Surrogate-model predictions for known or invented materials:

When the (110) surface plane of AlSe₂ (aluminum selenide) (space group P2₁/c) is calculated with ML-r2SCAN+rVV10, the surface energy is 0.30 J/m^2.